Formula, Symmetry, Case, Method, Remark, (0/-1) charge transition level above the VBM [eV]
NaLiCa₂B₂N₄, P4/n, nitrogen-on-boron antisite, ML-DD-RSH-CAM, further charges may be stable, 3.87
CdBeTe2, I-42d, interstitial Be, ML-HSE06 hybrid DFT, further charges may be stable, 2.21
BaY₄Ge₅O₁₇, P1̄, barium-on-yttrium antisite, ML-r2SCAN with HSE06 band edges, further charges may be stable, 1.51
ScSbTe3, Pnma, Ag on Sc's site, ML-HSE06 hybrid DFT, further charges may be stable, 0.14
Nb₃SBr₇, P3m1, tellurium substituting for bromine, ML-HSE06 hybrid DFT, further charges may be stable, 1.01
WTe₂, P6₃/mmc, antimony substituting for tellurium, ML-HSE06 hybrid DFT, further charges may be stable, 0.15
Cs₂CdGeO₄, Pca2₁, cadmium vacancy defect, ML-r2SCAN+rVV10 with HSE06 band edges, further charges may be stable, 1.43
Sr3Mg2Cu2As4, P-3m1, Li on Sr's site, ML-r2SCAN with HSE06 band edges, further charges may be stable, 0.02
Ca₂PdAsO₄, P1, interstitial oxygen, ML-r2SCAN with HSE06 band edges, further charges may be stable, 0.83
CdZnSe₂, P4̄m2, sodium substituting for zinc, ML-r2SCAN+rVV10 with HSE06 band edges, further charges may be stable, 0.11
BaPbF₆, R3̄, tellurium substituting for fluorine, ML-r2SCAN with HSE06 band edges, further charges may be stable, 4.28
Y₃Au₃Sb₄, I4̄3d, gold-on-yttrium antisite, ML-HSE06 hybrid DFT, further charges may be stable, 0.09
Ag₂MgSiSe₃S, P1, chlorine substituting for sulfur, ML-r2SCAN+rVV10 with HSE06 band edges, further charges may be stable, 1.76
Ag₂MgSiSe₄, I4̄2m, magnesium vacancy defect, ML-r2SCAN+rVV10 with HSE06 band edges, further charges may be stable, 0.28
WMoS₄, P6̄m2, niobium substituting for molybdenum, ML-HSE06 hybrid DFT, further charges may be stable, 0.09
NbS₃, P2₁/c, arsenic substituting for sulfur, ML-DD-RSH-CAM, further charges may be stable, 0.97
Mg₃ZnTe₄, P4̄3m, tellurium vacancy defect, ML-HSE06 hybrid DFT, further charges may be stable, 2.52
SiSe₂, Ibam, aluminum substituting for silicon, ML-r2SCAN+rVV10 with HSE06 band edges, further charges may be stable, 0.74
InAsO₄, I4₁/a, iron substituting for indium, ML-HSE06 hybrid DFT, further charges may be stable, 2.75
AgSnSiP₃, P3, arsenic substituting for silicon, ML-HSE06 hybrid DFT, further charges may be stable, 0.23
CdSbS₂Cl, Pnma, erbium substituting for cadmium, ML-r2SCAN with HSE06 band edges, further charges may be stable; 4f levels left out, 2.28
Li₂VAlS₄, I4̄2m, lithium vacancy defect, ML-HSE06 hybrid DFT, further charges may be stable, 0.50
Al2AsP, P-4m2, Se on P's site, ML-DD-RSH-CAM, further charges may be stable, 2.39
AgGaTeSe, P-1, Ag vacancy, ML-HSE06 hybrid DFT, further charges may be stable, 0.05
GeSe₂, Fdd2, oxygen substituting for germanium, ML-r2SCAN+rVV10 with HSE06 band edges, further charges may be stable, 1.63
CsGaSe₃, P2₁/c, selenium-on-gallium antisite, ML-HSE06 hybrid DFT, further charges may be stable, 1.03
CoCrB₂O₆, C2/c, bismuth substituting for chromium, ML-r2SCAN with HSE06 band edges, further charges may be stable, 3.27
Ca2PbF6, P-6, O on F's site, ML-HSE06 hybrid DFT, further charges may be stable, 2.03
Li2CdSiTeSe3, Cm, Se vacancy, ML-DD-RSH-CAM, further charges may be stable, 2.68
KNaHgTe₂, P2₁/c, potassium-on-sodium antisite, ML-r2SCAN with HSE06 band edges, further charges may be stable, 1.84
BaWO₄, I4₁/a, nitrogen substituting for oxygen, ML-HSE06 hybrid DFT, further charges may be stable, 2.67
BaSiN₂, Pna2₁, interstitial silicon, ML-HSE06 hybrid DFT, further charges may be stable, 2.66